Machine-learning estimates, not calculations

We ran ML-predicted r²SCAN+rVV10 on Pm-3m SrHg(110) on P42/mnm IrO2(100) and found that its work of separation is 2.87 J/m².

When P4/mmm CuAu(110) on C2/m CuAl(10-1) is calculated with ML-predicted r²SCAN+rVV10, the work of separation is 2.9 J/m².

When I-4 ZnAl2Se4(100) on Pnma BaI2(100) is calculated with ML-predicted r²SCAN+rVV10, the work of separation is 0.67 J/m².

We ran ML-predicted r²SCAN+rVV10 on Zr2Si(001) [I4/mcm] deposited on BaS(100) [Fm-3m] (remark: this method failed a lab check: work of separation) and found that its work of separation is 1.26 J/m².

When P4/nmm BaHBr(001) on P-3m1 CaMg2As2(0001) is calculated with ML-predicted r²SCAN+rVV10, the work of separation is 0.23 J/m².

When the Ir(001)/Zr-terminated aluminium diboride-type ZrB2(0001) interface is calculated with ML-predicted r²SCAN+rVV10 (remark: this method has passed no lab check, and failed one on pairs that react), the work of separation is 6.74 J/m².

When Nb(110) [Im-3m] deposited on SnSe(010) [Cmcm] is calculated with ML-predicted r²SCAN+rVV10 (remark: this method failed a lab check: work of separation), the work of separation is 2.5 J/m².

When PtSe2(0001) [P-3m1] deposited on HfGe2(001) [Cmcm] is calculated with ML-predicted r²SCAN+rVV10, the work of separation is 0.78 J/m².

When Pm-3m NbRh3(111) on P42/mnm Ti2N(210) is calculated with ML-predicted r²SCAN+rVV10, the work of separation is 4.43 J/m².

When P-3m1 TiSe2(0001) on Fm-3m YB12(111) is calculated with ML-predicted r²SCAN+rVV10, the work of separation is 0.66 J/m².

We ran ML-predicted r²SCAN+rVV10 on the La(111)/wurtzite-type ZnO(10−10) interface (remark: this method failed a lab check: a work of adhesion's change between two substrates) and found that its work of separation is 2.13 J/m².

When HfH2(101) [I4/mmm] deposited on NaCl(100) [Fm-3m] is calculated with ML-predicted r²SCAN+rVV10 (remark: this method failed a lab check: work of separation), the work of separation is 0.31 J/m².

When TiN(001) on Ti-ended PbTiO3(100) (tetragonal perovskite structure) is calculated with ML-predicted r²SCAN+rVV10 (remark: this method failed a lab check: a work of adhesion's change between two substrates), the work of separation is 1.84 J/m².

We ran ML-predicted r²SCAN+rVV10 on Ru2Si(010) [Pnma] deposited on LiNbO2(0001) [P63/mmc] (remark: this method failed a lab check: work of separation) and found that its work of separation is 1.04 J/m².

When ScB2(10-11) [P6/mmm] deposited on BaHBr(001) [P4/nmm] is calculated with ML-predicted r²SCAN+rVV10 (remark: this method failed a lab check: work of separation), the work of separation is 0.77 J/m².

We ran ML-predicted r²SCAN+rVV10 on NiS(10-11) [R3m] deposited on Nb(100) [Im-3m] and found that its work of separation is 4.55 J/m².

When ThGe(100) [Fm-3m] deposited on ErMg(110) [Pm-3m] is calculated with ML-predicted r²SCAN+rVV10, the work of separation is 2.03 J/m².

We ran ML-predicted r²SCAN+rVV10 on NiAl(110) on ReO3(110) (rhenium trioxide structure) (remark: this method has passed no lab check, and failed one on pairs that react) and found that its work of separation is 1.22 J/m².

We ran ML-predicted r²SCAN+rVV10 on V2AlC(0001) [P63/mmc] deposited on B6P(0001) [R-3m] (remark: this method failed a lab check: work of separation) and found that its work of separation is 5.42 J/m².

We ran ML-predicted r²SCAN+rVV10 on Ag(110) [Fm-3m] deposited on ThRh3(100) [Pm-3m] and found that its work of separation is 2.79 J/m².

We ran ML-predicted r²SCAN+rVV10 on Nb2Se(100) [C2/m] deposited on HfSi(001) [Pnma] and found that its work of separation is 2.01 J/m².

We ran ML-predicted r²SCAN+rVV10 on CdSnAs2(101) [I-42d] deposited on TiO2(110) [P42/mnm] and found that its work of separation is 0.39 J/m².

We ran ML-predicted r²SCAN+rVV10 on R-3m B(10-11) on F-43m CuI(111)B and found that its work of separation is 1.43 J/m².

We ran ML-predicted r²SCAN+rVV10 on V(110) [Im-3m] deposited on BaMg2As2(0001) [P-3m1] (remark: this method failed a lab check: work of separation) and found that its work of separation is 1.75 J/m².